Machine-learning estimates, not calculations

[surrogate HSE06] 4H-SiC, +2 state of Mg_i: hopping barrier for long-range diffusion = 2.43 eV
[ML-HSE06] baddeleyite (ZrO2), nearest-neighbour configuration of a single Na interstitial and Te at a site normally held by O: binding energy with pair and constituents neutral = 0.45 eV
[ML-HSE06] monoclinic HfO2 [P21/c], F at a site normally held by O immediately neighbouring the Nb_Hf substitutional defect: charge-neutral pair binding energy = 1.45 eV
[surrogate HSE06] wurtzite GaN, P substituting for Ga and a single Y atom replacing Ga on neighbouring sites: binding energy (positive if they attract) (Fermi level at the valence band's top) = 0.29 eV